Pd3Al7 in Im-3m was studied in ML-r²SCAN, where its plasma frequency equals 4.7 eV.
Within ML-r²SCAN, Zr6PdN in P-1 is found to have a plasma frequency of 2.4 eV.